Machine-learning estimates, not calculations

ML-estimated r2SCAN+rVV10 gives a film of Ca(110) (Fm-3m) on SrHCl(001) (P4/nmm) (remark: this method failed a lab check: work of separation) a work of separation of 0.25 J/m^2. ML-estimated r2SCAN+rVV10 predicts that a film of Pd3S(001) (Cmcm) on BaAl2Te4(100) (P4/nbm) (remark: this method failed a lab check: work of separation) has a work of separation of 1.16 J/m^2. ML-estimated r2SCAN+rVV10 predicts that a film of BaAg5(11-21) (P6/mmm) on Nb3B4(001) (Immm) has a work of separation of 2.47 J/m^2. ML-estimated r2SCAN+rVV10 predicts that Pm-3m RuAl(100) on Pnma CuSbS2(001) (remark: this method failed a lab check: work of separation) has a work of separation of 3.53 J/m^2. ML-estimated r2SCAN+rVV10 gives Fm-3m HfC(100) on Pm-3m ThTe(111) a work of separation of 1.79 J/m^2. ML-estimated r2SCAN+rVV10 gives P63/mmc MnAs(10-10) on I-42d CuInS2(110) (remark: this method failed a lab check: work of separation) a work of separation of 1.2 J/m^2. ML-estimated r2SCAN+rVV10 predicts that a film of LaN(100) (Fm-3m) on Ta3N5(110) (Cmcm) has a work of separation of 1.44 J/m^2. ML-estimated r2SCAN+rVV10 predicts that a film of MnGa(001) (P4/mmm) on LaInO3(100) (Pnma) (remark: this method failed a lab check: work of separation) has a work of separation of 2.25 J/m^2. ML-estimated r2SCAN+rVV10 gives Pm-3m CoGa(110) on P63mc CdS(11-20) (remark: this method failed a lab check: work of separation) a work of separation of 0.92 J/m^2. ML-estimated r2SCAN+rVV10 gives a film of NdMg2(111) (Fd-3m) on NbBO4(100) (I4_1/amd) (remark: this method failed a lab check: work of separation) a work of separation of 2.57 J/m^2. ML-estimated r2SCAN+rVV10 gives a film of Pd4S(001) (P-42_1c) on Nb5Ge3(211) (I4/mcm) a work of separation of 4.42 J/m^2. ML-estimated r2SCAN+rVV10 gives a film of CaCN2(01-12) (R-3m) on HfO2(100) (P4_2/nmc) a work of separation of 2 J/m^2. ML-estimated r2SCAN+rVV10 gives Fm-3m Cu(111) on P63/mmc Mg(10-10) a work of separation of 2.29 J/m^2. ML-estimated r2SCAN+rVV10 gives Cmcm La3TaO7(100) on F-43m TmNiSb(110) a work of separation of 1.18 J/m^2. ML-estimated r2SCAN+rVV10 predicts that P21/c Pd7Se2(001) on Pm-3m LaPd3(100) has a work of separation of 2.7 J/m^2. ML-estimated r2SCAN+rVV10 gives a film of YCu5(10-10) (P6/mmm) on Zr5Te4(110) (I4/m) a work of separation of 1.61 J/m^2.